Surrogate-model predictions

* baddeleyite-type HfO2, N at an O site beside N at an O site: estimated HSE06 (remark: shallow levels aren't counted) +3/+2 level relative to the VBM 2.03 eV
* 4H-SiC, O_i defect and Ga occupying one C site side by side: surrogate HSE06 (remark: shallow levels aren't counted) transition level for +1/0 relative to the VBM 1.17 eV